Surrogate-model predictions

Ce(001) on In2O3(11−20) (corundum structure)
functional: ML-estimated r²SCAN+rVV10
remark: this method failed a lab check: a work of adhesion's change between two substrates
work of separation: 3.78 J m⁻²

MAX-phase Ti2GaN(0001) covered by hexagonal Zn(0001)
functional: ML-estimated r²SCAN+rVV10
work of separation: 3.36 J m⁻²

cubic BAs(111)A covered by body-centered tetragonal In(101)
functional: ML-estimated r²SCAN+rVV10
remark: this method failed a lab check: work of separation
work of separation: 1.56 J m⁻²

NiAs-type RhTe(10-11) covered by tetragonal CuAu(110)
functional: ML-estimated r²SCAN+rVV10
work of separation: 1.97 J m⁻²

hexagonal Ti(0001) covered by orthorhombic HfTe5(021)
functional: ML-estimated r²SCAN+rVV10
work of separation: 2.83 J m⁻²

monoclinic CoGe(110) covered by orthorhombic SrSn(001)
functional: ML-estimated r²SCAN+rVV10
work of separation: 1.81 J m⁻²

cubic Ge(111) covered by orthorhombic Pd3Te2(021)
functional: ML-estimated r²SCAN+rVV10
remark: this method failed a lab check: work of separation
work of separation: 1.94 J m⁻²

orthorhombic CaB2O4(001) covered by fcc Al(111)
functional: ML-estimated r²SCAN+rVV10
remark: this method failed a lab check: work of separation
work of separation: 0.56 J m⁻²

rhombohedral RbPrSe2(10-14) covered by rhombohedral RbTbSe2(10-14)
functional: ML-estimated r²SCAN+rVV10
work of separation: 0.98 J m⁻²

cubic ZnS(110) covered by cubic BeS(110)
functional: ML-estimated r²SCAN+rVV10
work of separation: 0.2 J m⁻²

β-In2S3(001) covered by cubic LaPb3(100)
functional: ML-estimated r²SCAN+rVV10
remark: this method failed a lab check: work of separation
work of separation: 1.14 J m⁻²

P4/mmm MnPd(110) on Pnma FeB(110)
functional: ML-estimated r²SCAN+rVV10
work of separation: 3.3 J m⁻²